None of the values below was calculated or measured; each is a machine-learned estimate of what the named method would yield. Some random noise has been added.

The entry for a V(Si)-Zr(i) pair in silicon-I records the ML-estimated DFT-HSE06 complex binding energy (neutral defects, energy cost of separating the pair) as 3.09 eV.
With the ML-estimated r2SCAN+rVV10 functional, the relaxed separation energy per unit area for an interface holding 2.7 chlorine atoms per square nanometre between gallium(010) and Sr-terminated SrVO$_3$(001) (cubic perovskite structure) (remark: this method has passed no lab check, and failed one on pairs that react) works out to 0.8 J/m^2.
For reference, the ML-estimated DFT-HSE06 association energy for neutral defects (> 0 is attractive) for the hafnium-nickel pair (Hf_Ge–Ni_i) in zinc-blende SiGe (compositionally ordered alloy) is 1.06 eV.
With ML-estimated DFT-r2SCAN, the dopant segregation energy (best interface site relative to the semiconductor interior, negative if the interface is preferred) for the boron-on-Ge substitution at the germanium(111) face beneath a layer of tantalum digermanide (CrSi2 type) (remark: an idealized interface) is 0.1 eV.
Note on a defect pair of B at an interstitial site and substitutional H on the As site (B_i–H_As) in zinc-blende GaAs (F-43m): pair binding energy (energy cost of separating the pair) for neutral pair from neutral constituents with ML-estimated DFT-HSE06 is 4.51 eV.
The relaxed work of separation (cost per unit area of detaching the film, with the impurity on the more favourable face) that ML-estimated r2SCAN+rVV10 assigns to the indium(101)-on-C-terminated ditungsten carbide (110) (ζ-Fe2N structure) interface carrying 5.0e14 boron atoms per square centimetre (remark: this method has passed no lab check, and failed one on pairs that react) is about 1.4 J/m^2.
Method: ML-estimated DFT-r2SCAN; property: work of separation after relaxation; structure: the niobium(110)/niobium pentoxide (111) (B-type pentoxide structure) interface after the addition of 1.2e15 atoms/cm² of phosphorus (remark: not checked against measurements); value: 0.04 J/m^2.
For the bulk-to-interface segregation energy for a single beryllium atom replacing Si at the interface of silicon(111) with an overlayer of antimony (remark: an idealized interface), the ML-estimated DFT-r2SCAN value is about -1.1 eV.
The value we adopt for the ML-estimated DFT-HSE06 neutral-state binding energy of a single fluorine adatom paired with zirconium on the W sublattice at nearest-neighbour distance in single-layer tungsten disulfide is 1.3 eV.
Next is antimony(0001) on alumina(0001) (corundum structure) with aluminum impurities at 5.8e14 cm⁻² between them (remark: not checked against measurements), where ML-estimated DFT-r2SCAN puts the relaxed work of separation (impurity left on the energetically preferred surface) at 0.9 J/m^2.
For the sodium interstitial attached to a complex of one vacancy and two C on adjoining lattice sites in diamond-cubic Ge (Fd-3m), the ML-estimated DFT-HSE06 interstitial detachment energy (cost of moving the added interstitial far from the cluster, all species neutral) is 3.7 eV.
The ML-estimated DFT-r2SCAN bulk-to-interface transfer energy (dopant energy at the best interface site minus that in the semiconductor) for carbon occupying one Ge site placed at the La$_5$Si$_3$-on-germanium(001) interface (remark: an idealized interface) is about -1.51 eV.
The ML-estimated DFT-HSE06 number for the binding energy Eb (neutral defects, energy cost of separating the pair) of Sc_i–Si_P in zinc blende GaP (F-43m, no. 216) is 2.5 eV.
